Output of a DFT surrogate.

When CaHf(BO3)2 (01-18) (space group R-3c, rhombohedral) is calculated with ML-r2SCAN, the surface formation energy is 0.98 J m-2.
When NaV3S6 (001) (space group P-1, triclinic) is calculated with ML-r2SCAN, the surface formation energy is 0.19 J m-2.
We ran ML-r2SCAN+rVV10 on Au7InSb2 (116) (space group I4/mmm, tetragonal) and found that its surface formation energy is 0.78 J m-2.
We ran ML-r2SCAN on La2Rh3Zn5 (010) (space group Ibam, orthorhombic) and found that its surface formation energy is 1.16 J m-2.
We ran ML-r2SCAN+U on ZnNbO3F (20-1) (space group P2_1/m, monoclinic) and found that its surface formation energy is 0.66 J m-2.
We ran ML-r2SCAN on InHf4S8 (101) (space group R-3m, rhombohedral) and found that its surface formation energy is 0.34 J m-2.
We ran ML-r2SCAN+rVV10 on CoZn2Sn (100) (space group P4_2/mnm, tetragonal) and found that its surface formation energy is 1.25 J m-2.
When Ti2WP (211) (space group P4_2/mmc, tetragonal) is calculated with ML-r2SCAN+rVV10, the surface formation energy is 2.45 J m-2.
When Ir4AlSi3 (310) (space group Im-3m, cubic) is calculated with ML-r2SCAN, the surface formation energy is 0.83 J m-2.
We ran ML-r2SCAN on CuGeAsS (0001) (space group R3m, rhombohedral) and found that its surface formation energy is 0.44 J m-2.
We ran ML-r2SCAN on the (10-11) surface of Y2S2(SiN2) (space group P-3m1) and found that its surface formation energy is 0.79 J m-2.
We ran ML-r2SCAN on ZnAlTiN3 (201) (space group P2_1, monoclinic) and found that its surface formation energy is 1.88 J m-2.
When the (100) surface of P2SeBr4 (space group P1) is calculated with ML-r2SCAN+rVV10, the surface formation energy is 0.14 J m-2.
We ran ML-r2SCAN on Cs4Rb2Zn2O5 (201) (space group C2/m, monoclinic) and found that its surface formation energy is 0.25 J m-2.
When LiAg3Sc4S8 (21-31) (space group R-3m, rhombohedral) is calculated with ML-r2SCAN, the surface formation energy is 0.55 J m-2.
When MnNi6Zn5 (110) (space group Cmmm, orthorhombic) is calculated with ML-r2SCAN, the surface formation energy is 1.98 J m-2.
We ran ML-r2SCAN on Au4PtAl (112) (space group I422, tetragonal) and found that its surface formation energy is 1.08 J m-2.
When LiIn3AlP3TeS (010) (space group C2, monoclinic) is calculated with ML-r2SCAN+rVV10, the surface formation energy is 0.71 J m-2.
We ran ML-r2SCAN on ZrMn3Si8B48 (001) (space group Pm, monoclinic) and found that its surface formation energy is 2.15 J m-2.
We ran ML-PBEsol on TiTa2Cu (110) (space group Immm, orthorhombic) and found that its surface formation energy is 2.41 J m-2.
When RbNiPdF6 (110) (space group C2, monoclinic) is calculated with ML-r2SCAN+U+rVV10, the surface formation energy is 0.40 J m-2.
When Rb2HgGeTe4 (11-1) (space group C2/c, monoclinic) is calculated with ML-r2SCAN, the surface formation energy is 0.16 J m-2.
We ran ML-r2SCAN on YNi2Au3 (11-21) (space group P6/mmm, hexagonal) and found that its surface formation energy is 1.30 J m-2.
When HgZr(BO3)2 (0001) (space group R-3, rhombohedral) is calculated with ML-r2SCAN, the surface formation energy is 0.66 J m-2.
When Ag2LiCl3 (011) (space group Pnma, orthorhombic) is calculated with ML-r2SCAN, the surface formation energy is 0.22 J m-2.
When Cs2TeSe4 (421) (space group C2, monoclinic) is calculated with ML-r2SCAN+rVV10, the surface formation energy is 0.27 J m-2.
We ran ML-r2SCAN on the (132) surface of B3O5 (space group C2/c) and found that its surface formation energy is 0.22 J m-2.
When the (11-22) surface of SrInCrO6 (space group P312) is calculated with ML-r2SCAN+U, the surface formation energy is 0.51 J m-2.
We ran ML-r2SCAN on Chevrel phase CaMo6S8 (11-20) and found that its surface formation energy is 0.54 J m-2.
We ran ML-r2SCAN+U on the (10-1) face of MoO2 (molybdenum dioxide) (space group P2_1/c, monoclinic) and found that its surface formation energy is 1.66 J m-2.
When SiHg2Ag3 (113) (space group P4/mmm, tetragonal) is calculated with ML-PBEsol, the surface formation energy is 0.64 J m-2.
We ran ML-PBEsol on the (201) surface of DyY2Ni (space group Pnma) and found that its surface formation energy is 1.18 J m-2.